Estimated by a model fitted to DFT

formula, space group, system, theory, remark, result
monoclinic HfO2, -, Sn(Hf)-N(O), ML-predicted HSE06, shallow levels aren't counted, (5+/4+) transition level above the valence band 0.57 eV
sapphire (Al2O3), -, Sn(Al)-Hf(Al), ML-HSE06, shallow levels aren't counted, (0/-) acceptor level below the conduction band 1.03 eV
zinc-blende SiC, -, F(i)-P(Si), surrogate HSE06, shallow levels aren't counted, (2+/0) transition level above the valence band 0.43 eV
cubic Si, Fd-3m, "migration of the manganese interstitial, diamond-cubic, 2+ charge state", ML-predicted r²SCAN, -, migration barrier 0.74 eV